Estimated by a model fitted to DFT

sinoite (Si2N2O), Ca in place of one Si atom next to substitutional Mg on the Si sublattice; estimated HSE06; fixed-charge binding energy (q = +1): 2.02 eV
h-BN, 1NN complex of one Cl atom in place of a host N atom with substitutional Ca on the B site; estimated HSE06; binding energy (positive if they attract) (Ca_B(-1) + Cl_N(+1) → Ca_B–Cl_N(0)): 2.59 eV
diamond, Sn on the C site paired with a Cl interstitial; estimated HSE06; binding energy for E_F pinned at the conduction band's bottom: 0.91 eV
zinc-blende GaP, In_Ga-In_Ga pair; estimated HSE06; binding energy (positive if they attract) (In_Ga(0) + In_Ga(0) → In_Ga–In_Ga(0)): 0 eV
α-Al2O3, manganese atom at an interstitial site paired with a manganese atom at an interstitial site; surrogate HSE06; complex binding energy, Mn_i(0) + Mn_i(0) → Mn_i–Mn_i(0): 1.08 eV
zinc-blende SiGe, As substituting for Ge and In occupying one Si site on neighbouring sites, an ordered alloy; ML-estimated HSE06; binding energy with the Fermi level at the valence band's top: 0.68 eV
α-quartz SiO2, complex of Nb replacing a Si atom and a Na interstitial; estimated HSE06; charge-conserving binding energy for Nb_Si(0) + Na_i(+1) → Nb_Si–Na_i(+1): 0.29 eV
beta-Ga2O3 [C2/m], Si at a site normally held by Ga as a nearest neighbour of a single Mo atom replacing Ga; estimated HSE06; binding energy (positive if they attract) (Mo_Ga(+1) + Si_Ga(+1) → Mo_Ga–Si_Ga(+2)): -0.33 eV
InGaZnO4 [P2/m], La on the Ga site paired with substitutional Sr on the Zn sublattice, an ordered alloy; estimated HSE06; neutral binding energy: 0.1 eV
ZB GaAs, nearest-neighbor pair of Zn at a Ga site and Al replacing a Ga atom; ML-estimated HSE06; binding energy (positive if they attract) (Al_Ga(0) + Zn_Ga(-1) → Al_Ga–Zn_Ga(-1)): 0 eV
wurtzite AlN, single Zn atom replacing Al with substitutional C on the N site as its nearest neighbour; ML-HSE06; reaction energy gain for C_N(0) + Zn_Al(-1) → C_N–Zn_Al(-1): 0.51 eV
rutile SnO2, complex of Si in place of one Sn atom and a Ta_Sn substitution; surrogate HSE06; binding energy (attraction positive) for Si_Sn(+1) + Ta_Sn(+1) → Si_Sn–Ta_Sn(+2): -0.07 eV
diamond cubic Si [Fd-3m], Sn_Si-Ti_Si complex; ML-estimated HSE06; binding energy (Fermi level at mid-gap): 0.08 eV
wurtzite BeO, complex of titanium at a beryllium site and a sodium atom at an interstitial site; ML-predicted HSE06; binding energy (positive if they attract) (between neutral defects): 1.53 eV
ferroelectric orthorhombic HfO2, Nb at a Hf site next to an O_Hf substitution; ML-predicted HSE06; energy released by the reaction Nb_Hf(0) + O_Hf(-4) → Nb_Hf–O_Hf(-4): 0.89 eV
4H-SiC, single S atom replacing Si paired with one In atom in place of a host C atom at nearest-neighbour distance; estimated HSE06; defect-pair binding energy for In_C(-1) + S_Si(0) → In_C–S_Si(-1): 1.44 eV
zinc-blende InP, As_In substitution next to a tantalum atom occupying an indium site; ML-estimated HSE06; binding energy (positive if they attract) (between neutral defects): 0.37 eV
HfZrO4 [Pc], interstitial H immediately neighbouring one K atom in place of a host Zr atom, an ordered alloy; surrogate HSE06; binding energy (positive if they attract) (K_Zr(+1) + H_i(+1) → K_Zr–H_i(+2)): 0.27 eV
quartz-type GeO2, first-neighbour pair formed by Sr substituting for Ge and a single Lu atom replacing Ge; ML-HSE06; binding energy of the neutral pair: -0.29 eV
B4 ZnO, K atom at an interstitial site paired with a Zn_i interstitial; estimated HSE06; E_B (neutral): -0.39 eV
In0.5Ga0.5As, with In and Ga in alternate (001) planes (the real alloy is mostly random), Nb atom occupying an In site next to Si on the In site; ML-HSE06; stabilization energy of the pair in Nb_In(0) + Si_In(+1) → Nb_In–Si_In(+1): 0.02 eV
germanium, Ga on Ge's site next to Pd on Ge's site; ML-estimated HSE06; neutral binding energy: 0.58 eV
hexagonal La2O3, interstitial Cu atom adjacent to the Y-on-La substitution; ML-estimated HSE06; binding energy (positive if they attract) (Y_La(0) + Cu_i(+2) → Y_La–Cu_i(+2)): 0.28 eV
monoclinic ZrO2 [P21/c], Mn on Zr's site next to Ta on Zr's site; ML-HSE06; stabilization energy of the pair in Mn_Zr(-2) + Ta_Zr(0) → Mn_Zr–Ta_Zr(-2): 0.21 eV
cubic CaF2, nearest-neighbour pair of an interstitial H atom and a single Si atom replacing Ca; surrogate HSE06; fixed-charge binding energy (q = -3): 0.83 eV
rutile (TiO2), Fe on Ti's site next to Se on O's site; ML-HSE06; binding energy for all-neutral constituents: 0.45 eV
bixbyite In2O3, interstitial Cu next to interstitial H; ML-estimated HSE06; Fermi-level-dependent binding energy at mid-gap: -0.29 eV
wurtzite GaN, Sr_Ga substitutional defect and an extra N atom between lattice sites on neighbouring sites; ML-estimated HSE06; binding energy (positive if they attract) (Fermi level at the valence band's top): 1.53 eV
2H-WSe2, Cu_i-Cu_i complex; ML-estimated HSE06; binding energy at E_F = mid-gap: -0.26 eV
cubic BAs, Na on B's site next to Si on B's site; estimated HSE06; binding energy evaluated at mid-gap: 0.76 eV
2H-MoS2 [P63/mmc], 1NN complex of the N-on-S substitution with the V_S defect; estimated HSE06; binding energy (positive if they attract) (Fermi level at the conduction band's bottom): -0.1 eV
MgO [Fm-3m], substitutional Be on the Mg site immediately neighbouring the N_O substitutional defect; ML-predicted HSE06; fixed-charge binding energy (q = +3): 2.83 eV